SrY2Al2O7 [I4/mmm], (001) surface by ML-r2SCAN → E_vac − E_VBM 4.62 eV
Zr2Ga2SN4 [P1] by ML-r2SCAN → bulk elastic modulus 142 GPa
GaY3S6 [C2/c, monoclinic], neutral vacant S site (VS), S-rich chemical potentials by ML-r2SCAN → formation enthalpy 3.34 eV
C10H11Cl3O3 [Cc, monoclinic] by ML-r2SCAN+rVV10 → CBM effective mass 7.6 m_0
PdGe3Te4 [Imm2, orthorhombic] by ML-r2SCAN+rVV10 → G-modulus 24.2 GPa
Al3CuAs2Se2 [P-4m2, tetragonal], Ru atom occupying a Cu lattice site (RuCu), defect formation energy minimized over growth conditions by ML-r2SCAN with HSE06 band edges (remark: further charges may be stable) → formation energy (E_F = E_g/2) 2.56 eV
monolayer PdS2 on Cu(110) by ML-r2SCAN+rVV10 → rigid work of separation 1.32 J/m²
film of CaY on ZrO2 by ML-r2SCAN (remark: a learned potential made the glass; this method failed a lab check) → eWF 3.55 eV
K4Ta2Si8O23 [P-1] by ML-r2SCAN → CBM effective mass 8.7 m_0
FeHgI4(111) [P-1, triclinic] by ML-r2SCAN+rVV10 → surface formation energy 0.17 J/m²
Hf2CdNa2S6 [C2/m, monoclinic] by ML-r2SCAN → effective hole mass 0.86 m_0
amorphous Si57Mg25Al18 oxide by ML-r2SCAN with HSE06's shift (remark: a learned potential made the glass; this method failed a lab check) → predicted E_Tauc 6.23 eV
Nd6N3S4Cl [Pnma, orthorhombic] by ML-r2SCAN → effective hole mass 2.54 m_0
CuGaSe2(110) (I-42d) covered by K3AuO(110) (Pm-3m) by ML-r2SCAN+rVV10 (remark: this method failed a lab check) → ideal work of separation 0.42 J/m²
LiCr3RuRh2 [P21/m] by ML-r2SCAN → predicted E_g 0.00 eV
amorphous 59SiO2–41ZrO2 (mol%) by ML-r2SCAN (remark: a learned potential made the glass) → static k value 8.7